A fitted model's guesses

| Crystal | Functional | Free energy of segregation to grain boundaries [eV] |
|---|---|---|
| W host with Y solute at T = 550 K | ML-DFT (r2SCAN) | -1.9 |